ML estimates for real and hypothetical materials (not calculations).

Within ML-r²SCAN, Ni3Pt4RhAu in P2/c is found to have a plasma frequency of 4.89 eV.